Surrogate-model predictions

Formula & Space group & Case & Functional & Remark & Result \\
\hline
rutile SnO2 & P42/mnm & Cl on O's site next to interstitial H & ML-predicted HSE06 & - & binding energy for E_F pinned at the conduction band's bottom -0.26 eV \\
Ge & Fd-3m & migration of interstitial Ni, diamond-cubic, charge +2 & estimated HSE06 & - & migration energy 0.48 eV \\
wurtzite ZnO & - & vacancy left by a missing O atom and the Ca-on-Zn substitution on neighbouring sites & surrogate HSE06 & - & binding energy (positive if they attract) (between neutral defects) -0.1 eV \\
4H-SiC & - & single C vacancy and one P atom in place of a host Si atom on neighbouring sites & ML-estimated HSE06 & - & binding energy (positive if they attract) (between neutral defects) 2.41 eV \\
ZrO2 & - & substitutional S on the O sublattice diffusing with a O vacancy with charge +2, tetragonal & ML-estimated HSE06 & - & activation energy for migration 1.55 eV \\
wurtzite GaN & - & Mg_Ga-Ti_Ga complex & surrogate HSE06 & - & binding energy, neutral complex from neutral partners 3.33 eV \\
α-Al2O3 & - & W(i)^+3 & ML-r2SCAN & - & migration barrier 3.62 eV \\
C & Fd-3m & -1 state of the Ag_C–V_C complex, diamond-cubic & estimated r2SCAN & - & rate-limiting migration barrier 8.96 eV \\
wurtzite AlN & P63mc & interstitial K atom paired with the Cr_i defect at nearest-neighbour distance & surrogate HSE06 & shallow levels aren't counted & transition level above valence band (+1/0) 4.75 eV \\
β-Ga2O3 & - & one Ga atom in an interstitial position and an interstitial Ni atom on neighbouring sites & ML-estimated HSE06 & shallow levels aren't counted & location of ε(+3/+1) above the valence band edge 3.52 eV \\
ZnSe & F-43m & sulfur migration by the interstitial mechanism, zinc-blende, charge 0 & surrogate r2SCAN & - & migration barrier 0.65 eV \\
zinc-blende GaAs & - & fluorine in place of one arsenic atom next to nickel in place of one gallium atom & ML-estimated HSE06 & - & binding energy for E_F pinned at the valence band's top 0.99 eV \\
CaF2 & Fm-3m & Hf occupying one Ca site next to Y at a site normally held by Ca & ML-HSE06 & shallow levels aren't counted & E_C − ε(0/-1) 0.57 eV \\
monoclinic HfO2 & P21/c & N interstitial beside Si in place of one O atom & ML-estimated HSE06 & - & binding energy (positive if they attract) (between neutral defects) 3.45 eV \\
AlAs & F-43m & As-site N with an adjacent As vacancy with charge 0, zinc-blende & surrogate r2SCAN & - & energy barrier for diffusion (excluding formation) 2.57 eV \\
antiferrodistortive SrTiO3 & - & Re_Sr-Zn_Ti pair & ML-predicted HSE06 & - & energy released by the reaction Re_Sr(+3) + Zn_Ti(-2) → Re_Sr–Zn_Ti(+1) 0.48 eV \\